Learned estimates of DFT results for materials that may not exist (not simulated directly):

ML-r2SCAN gives a neutral N vacancy in Hf3B2N2 [I-43d] (N-rich) a formation energy of 3.42 eV.